# Values estimated by a neural network for materials that may not exist (not first-principles results)

ML-r²SCANh run on Cu2Pt2TeSe3 in C2, neutral Se vacancy, Se-rich finished: E_form = 2.41 eV
ML-r²SCAN run on BeGeAs₂ in Pca2₁, neutral beryllium-site vacancy (V_Be), in the beryllium-rich limit finished: E_form = 2.56 eV
ML-r²SCAN run on CrAl₄ intermetallic in Cm, neutral chromium-site vacancy (V_Cr), in the chromium-rich limit finished: E_form = 1.41 eV
ML-r²SCAN run on Sr2IrO4 in I4/mmm, neutral Ir vacancy, Ir-rich finished: E_form = 1.15 eV
ML-r²SCAN run on La₄O₄Fe₃ in I-4m2, neutral iron-site vacancy (V_Fe), in the iron-rich limit finished: E_form = 0.12 eV
ML-r²SCAN+U run on nickel tin oxide NiSnO₃ in R-3, neutral tin-site vacancy (V_Sn), in the tin-rich limit finished: E_form = 9.49 eV
ML-r²SCAN run on WSi12As6 in P-1, neutral As vacancy, As-rich finished: E_form = 2.37 eV
ML-r²SCAN run on lithium beryllium silicide LiBeSi in P6₃/mmc, neutral beryllium-site vacancy (V_Be), in the beryllium-rich limit finished: E_form = 0.59 eV